Estimated by a model fitted to DFT

Calculations on diffusion of Si-site Zn via Si vacancies in 4H-silicon carbide (space group P63mc, No. 186) (1+ charge state) with ML-predicted r2SCAN meta-GGA yield a migration barrier of 3.92 eV. With ML-predicted r2SCAN meta-GGA, we obtain for diffusion of Ti-site S via Ti vacancies in rock-salt titanium carbide (space group Fm-3m, No. 225) a migration barrier of 5.02 eV.